| Crystal | Symmetry | System | Functional | Lattice thermal conductivity κ_l in the c direction [W/(m·K)] |
|---|---|---|---|---|
| C₁₃H₁₃NOS | Pc | at 300 K | ML-DFT (r2SCAN) | 1.40 |
| LiLa3GeS7 | P63 | at 300 K | ML-r²SCAN+rVV10 | 2.98 |
| LiGaTiSiO₆ | Cm | at 300 K | ML-DFT (r2SCAN) | 5.4 |
| Sr₃SbN | P6₃/mmc | at 300 K | ML-r²SCAN+rVV10 | 6.0 |